{"formula": "crystalline Ta3PtN4/a-ZrO2 gate stack", "xc": "ML-DFT (r2SCAN)", "remark": "a learned potential made the glass; this method failed a lab check", "effective metal work function [eV]": 4.49}
{"formula": "RhRu/a-ZrO2 gate stack", "xc": "ML-DFT (r2SCAN)", "remark": "a learned potential made the glass; this method failed a lab check", "effective metal work function [eV]": 4.58}
{"formula": "Ca3V/a-HfO2 gate stack, with 7 O/nm² at the interface", "xc": "ML-DFT (r2SCAN)", "remark": "a learned potential made the glass; this method failed a lab check", "effective metal work function [eV]": 3.30}
{"formula": "crystalline Ta3W/a-Al2O3 gate stack, with 4.5 O/nm² at the interface", "xc": "ML-DFT (r2SCAN)", "remark": "a learned potential made the glass; this method failed a lab check", "effective metal work function [eV]": 4.14}
{"formula": "FeNi/a-ZrO2 gate stack", "xc": "ML-DFT (r2SCAN)", "remark": "a learned potential made the glass; this method failed a lab check", "effective metal work function [eV]": 4.34}
{"formula": "Ti3Y/a-ZrO2 gate stack, with 4.5 O/nm² at the interface", "xc": "ML-DFT (r2SCAN)", "remark": "a learned potential made the glass; this method failed a lab check", "effective metal work function [eV]": 3.51}
{"formula": "Nb3Pt on amorphous HfO2", "xc": "ML-DFT (r2SCAN)", "remark": "a learned potential made the glass; this method failed a lab check", "effective metal work function [eV]": 3.82}
{"formula": "crystalline Ti3WN4/a-Al2O3 gate stack", "xc": "ML-DFT (r2SCAN)", "remark": "a learned potential made the glass; this method failed a lab check", "effective metal work function [eV]": 3.42}